Properties predicted by machine learning for known or invented materials.

We ran ML-r2SCAN meta-GGA on CdNi2TeO6 (C2, monoclinic) and found that its mean electron mass is 0.33 m_e.